However they are worded, all statements below give machine-learned estimates of the named method's results, not calculations or measurements. Some random noise has been added.

Surrogate r2SCAN+rVV10 puts the relaxed interfacial work of separation for a layer of rhodium(111) on a substrate of thorium dioxide (111) with O at 0.56 monolayer coverage sandwiched between them (remark: this method failed a lab check: a work of adhesion's change between two substrates) at 0.90 J/m2.
Entry for the gold(001)/baddeleyite-structured hafnium oxide (-111) junction incorporating 9.2 atoms of H per square nanometre (remark: not checked against measurements): surrogate r2SCAN meta-GGA relaxed separation work = 0.49 J/m2.
The surrogate r2SCAN meta-GGA data give the interfacial work of separation for an interface holding 11.7 atoms/nm² of H between tantalum(110) and tetragonal zirconia-structured zirconia(101) (remark: not checked against measurements) as 0.7 J/m2.
For the relaxed separation work (lower of the values for leaving the impurity on the film or on the substrate) of gold(111) deposited over N at 1/3 monolayer coverage on aluminum fluoride (01-12) (remark: this method failed a lab check: a work of adhesion's change between two substrates), surrogate r2SCAN+rVV10 yields 0.3 J/m2.
Checked the surrogate r2SCAN+rVV10 work of separation for the CuZn(110)-on-lanthanum oxide (0001) interface carrying 11.8 atoms of Mn per square nanometre (remark: this method failed a lab check: a work of adhesion's change between two substrates) and got 1.94 J/m2.
The surrogate r2SCAN+rVV10 impurity-modified work of separation for the interface between titanium aluminide (101) and Ti-terminated pentatitanium trisilicide (10-11) containing 5.7 atoms/nm² of Cl (remark: this method has passed no lab check, and failed one on pairs that react) is 0.9 J/m2.
Result for copper(111) deposited over 1/3 ML of O on TaN-terminated ε-TaN-structured tantalum nitride (11-21) (remark: this method has passed no lab check, and failed one on pairs that react), surrogate r2SCAN+rVV10 level, relaxed work of adhesion: 1.6 J/m2.
In this work, the separation energy per unit area (after relaxation, impurity kept on the side that minimizes the energy) for the titanium nitride (001)/dimolybdenum carbide (111) interface after the addition of H at an areal density of 4.8 nm^-2 (remark: this method has passed no lab check, and failed one on pairs that react) at the surrogate r2SCAN+rVV10 level is 2.5 J/m2.
The surrogate r2SCAN meta-GGA result for the work of separation after relaxation of nickel(001) on PdCoO2(01-12) with an amount of O equivalent to 0.59 ML between them (remark: not checked against measurements) is 1.3 J/m2.
For the interfacial work of separation (both surfaces relaxed, impurity retained by the one that binds it more strongly) of the copper(111)-on-molybdenum trioxide (100) interface carrying N at an areal density of 4.6 nm^-2 (remark: not checked against measurements), surrogate r2SCAN meta-GGA yields about 0.51 J/m2.
